According to ML-r2SCAN with HSE06's shift, amorphous Si₃₂.₉Al₄.₉O₄₀.₄N₂₁.₈ (remark: a learned potential made the glass; this method failed a lab check) has an estimated Tauc-plot optical bandgap of 5.50 eV. According to ML-r²SCAN, the (001) surface of Rb14Li3GdP23 [P2/m] has a VBM depth below vacuum of 1.94 eV. At the ML-r²SCAN level, Na and Ge on each other's sites in La3NaGeS7 [P63] (charge: 0) shows a formation energy of a close antisite pair of 3.01 eV. At the ML model of the study of adsorption in HSE06 (starting from r2SCAN's structures) level, the (010) facet of orthorhombic AlSn₄C₄N [Cmc2₁, #36] shows a HSE06 ΔE_ads(O) of 1.02 eV. At the ML-r²SCAN level, monoclinic BaGe₂S₃ [Pm, #6] shows an electron effective mass of 0.50 m_e. According to ML-r2SCAN+rVV10, hexagonal ZnO(112̄0)/orthorhombic Cu₂MgSiS₄(110) (remark: this method failed a lab check) has a work of separation W_sep of 0.76 J/m². At the ML-r²SCAN level, SrBi2NiSe5 [Pnma] shows an electron effective mass of 1.19 m_e. At the ML-r²SCAN level, a neutral Ge vacancy in Al2CoGe2 [C2/m] (Ge-rich) shows an E_form of 0.80 eV. According to ML-r²SCAN, orthorhombic KCdPO₄ [Pnma, #62] has an electronic part of the relative permittivity (εel) of 2.78. According to ML-r²SCAN, CeFe4B2Pt4C2 [I4/mmm] has an E_f of -0.27 eV/atom. At the ML-r²SCAN level, the (100) facet of monoclinic Ba₂Sn₃O₈ [C2/m, #12] shows an E_surf of 0.65 J/m². At the ML-r2SCAN+U and HSE06 level, SrMo(AlO3)2 [R-3] shows a static relative permittivity of 11.7. According to ML-r2SCAN+rVV10, amorphous Ta-Al-O (cation ratio Ta:Al = 96:4) (remark: a learned potential made the glass) has an E of 91 GPa. According to ML-r²SCAN, a neutral vacant O site in orthorhombic As₂Te₂O₁₁ [Pnma, #62] (O-rich growth conditions) has an E_form of 1.68 eV. At the ML-r2SCAN+rVV10 with HSE06 band edges level, R-3 La4Ti3O12(10-14) on P3121 Te(10-10), fit 2 shows a valence band discontinuity ΔEv (positive if higher in La₄Ti₃O₁₂) of -2.19 eV. According to ML-r2SCAN+rVV10 with HSE06 band edges, Fm-3m Cs2TeCl6(100) on Cmc21 Ge2ON2(100), fit 2 has a valence band discontinuity ΔEv (positive if higher in Cs₂TeCl₆) of 1.94 eV. According to ML-r2SCAN+rVV10 on a learned potential's paths, Sᵢ diffusion in cubic Zn₄TeS₃ [P4̄3m, #215] (path: the easiest) has a migration energy of 0.57 eV. According to ML-HSE06 with spin–orbit coupling, In0.375Al0.625As0.9375Sb0.0625/In0.375Al0.625As0.75Sb0.25 on GaAs(001) (remark: this method failed a lab check) has a valence band discontinuity ΔEv (positive if higher in In₀.₃₇₅Al₀.₆₂₅As₀.₉₃₇₅Sb₀.₀₆₂₅) of -0.30 eV. According to ML-r2SCAN+rVV10 with HSE06 band edges, Cu₂O(111) (cuprite structure) covered by V(110) has a Schottky barrier to the conduction band of 0.87 eV. At the ML-HSE06 level, orthorhombic LaLuSe₃ [Cmcm, #63] shows an estimated energy band gap of 1.08 eV. According to ML-r²SCAN, the (011) facet of orthorhombic Fe₃Rb [Amm2, #38] has a workfunction of 2.24 eV. According to ML-r²SCAN, the (101) facet of tetragonal FeAg₂Ga₄ [P4/mmm, #123] has a workfunction of 4.31 eV. According to ML-r2SCAN+rVV10, CsY2CuTe2Se2 [P3m1] has an isotropic average of the lattice thermal conductivity tensor at room temperature without isotopic disorder (phonon Boltzmann equation, r2SCAN meta-GGA) of 2.05 W/(m·K). At the ML-r2SCAN+rVV10 with HSE06 band edges level, rhombohedral Al₂O₃(011̄2) on tetragonal Bi₂O₂Se(103) shows a valence band discontinuity ΔEv (positive if higher in Al₂O₃) of -2.38 eV.